Properties predicted by machine learning for known or invented materials:

We ran ML-r2SCAN on Al3GaAg4S2O14 (space group P21/c) and found that its frequency of the strongest IR mode is 928 cm^-1.